Estimated by a model fitted to DFT

tetragonal PaAs$_{2}$(001) covered by cubic NbC(100) by ML-estimated r²SCAN+rVV10 → work of separation 1.11 J/m²
α-B$_{6}$O(10$\bar{1}$1) covered by rhombohedral Ti$_{5}$Al$_{2}$C$_{3}$(0001) by ML-estimated r²SCAN+rVV10 (remark: this method failed a lab check: work of separation) → work of separation 5.6 J/m²
MoSi2-type TaNi$_{2}$(112) covered by hexagonal PtSn(10$\bar{1}$1) by ML-estimated r²SCAN+rVV10 → work of separation 3.79 J/m²
V(110)–wolframite-type MgWO$_{4}$(010) interface by ML-estimated r²SCAN+rVV10 (remark: this method failed a lab check: a work of adhesion's change between two substrates) → work of separation 2.44 J/m²
trigonal CaCd$_{2}$Sb$_{2}$(0001) covered by monoclinic Co$_{2}$Al$_{9}$(101) by ML-estimated r²SCAN+rVV10 (remark: this method failed a lab check: work of separation) → work of separation 1.53 J/m²
hexagonal NbSe$_{2}$(0001) covered by orthorhombic ScGe(001) by ML-estimated r²SCAN+rVV10 → work of separation 1.28 J/m²
monoclinic ZrO$_{2}$(110) covered by orthorhombic AlO$_{2}$H(100) by ML-estimated r²SCAN+rVV10 → work of separation 1.03 J/m²
R-3m PdCoO2(01-12) on Cmcm BaPd(111) by ML-estimated r²SCAN+rVV10 → work of separation 1.87 J/m²
bcc K(111) covered by orthorhombic ScGe(010) by ML-estimated r²SCAN+rVV10 → work of separation 0.6 J/m²
monoclinic NbSe$_{3}$(001) covered by monoclinic NbSb$_{2}$(10$\bar{1}$) by ML-estimated r²SCAN+rVV10 → work of separation 0.49 J/m²
δ-Ni$_{2}$Si(001) covered by hcp Lu(0001) by ML-estimated r²SCAN+rVV10 → work of separation 4.11 J/m²
tetragonal MgF$_{2}$(110) covered by orthorhombic PdGe(101) by ML-estimated r²SCAN+rVV10 (remark: this method failed a lab check: work of separation) → work of separation 0.49 J/m²
cubic ScSb(100) covered by hexagonal TaS$_{2}$(0001) by ML-estimated r²SCAN+rVV10 → work of separation 0.68 J/m²
In(101)–lithium metasilicate-type Li$_{2}$SiO$_{3}$(100) interface by ML-estimated r²SCAN+rVV10 (remark: this method failed a lab check: a work of adhesion's change between two substrates) → work of separation 0.3 J/m²
rhombohedral Ca$_{2}$PI(0001) covered by hexagonal BN(0001) by ML-estimated r²SCAN+rVV10 → work of separation 0.18 J/m²
cubic Ag$_{2}$O(100) covered by cubic CdF$_{2}$(111) by ML-estimated r²SCAN+rVV10 → work of separation 0.98 J/m²
tetragonal NbPd$_{3}$(101) covered by rhombohedral As(0001) by ML-estimated r²SCAN+rVV10 → work of separation 2.98 J/m²
P6/mmm MgB2(10-11) on Pm-3m LaZn(111) by ML-estimated r²SCAN+rVV10 → work of separation 2.45 J/m²
Fd-3m TiW(110) [bcc (110)] on R-3m KLaO2(10-14) by ML-estimated r²SCAN+rVV10 (remark: this method failed a lab check: work of separation) → work of separation 1.17 J/m²
F-43m CdS(100) on Fm-3m NiO(100) by ML-estimated r²SCAN+rVV10 → work of separation 0.98 J/m²
V(110)–monazite-type LaPO$_{4}$(010) interface by ML-estimated r²SCAN+rVV10 (remark: this method failed a lab check: a work of adhesion's change between two substrates) → work of separation 0.97 J/m²
β-Mg$_{2}$Si(110) covered by orthorhombic CaCl$_{2}$(110) by ML-estimated r²SCAN+rVV10 → work of separation 0.51 J/m²
Fm-3m HfC(100) on Pbam Y4C5(010) by ML-estimated r²SCAN+rVV10 → work of separation 1.87 J/m²
Ca(001)–rock salt-type MgO(110) interface by ML-estimated r²SCAN+rVV10 (remark: this method failed a lab check: a work of adhesion's change between two substrates) → work of separation 1.68 J/m²
P-3m1 CaCd2P2(10-11) on Pnnm OsSb2(010) by ML-estimated r²SCAN+rVV10 → work of separation 0.67 J/m²
1:2 ordered perovskite Ba$_{3}$MgNb$_{2}$O$_{9}$(01$\bar{1}$1) covered by cubic RuAl(110) by ML-estimated r²SCAN+rVV10 (remark: this method failed a lab check: work of separation) → work of separation 1.64 J/m²
cubic Co$_{2}$MnSi(111) covered by orthorhombic Mo$_{2}$C(101) by ML-estimated r²SCAN+rVV10 → work of separation 4.81 J/m²
hexagonal AuSn(10$\bar{1}$1) covered by orthorhombic PtSi(011) by ML-estimated r²SCAN+rVV10 → work of separation 1.75 J/m²
tetragonal MnAl(001) covered by C49 ZrSi$_{2}$(021) by ML-estimated r²SCAN+rVV10 → work of separation 3.18 J/m²
cubic MgS(100) covered by L21 Co$_{2}$MnSn(111) by ML-estimated r²SCAN+rVV10 (remark: this method failed a lab check: work of separation) → work of separation 1.45 J/m²
perovskite KMgH$_{3}$(110) covered by orthorhombic Ni$_{3}$B(010) by ML-estimated r²SCAN+rVV10 (remark: this method failed a lab check: work of separation) → work of separation 2.11 J/m²
orthorhombic Bi$_{2}$SiO$_{5}$(100) covered by tetragonal TiAl$_{3}$(001) by ML-estimated r²SCAN+rVV10 (remark: this method failed a lab check: work of separation) → work of separation 3.49 J/m²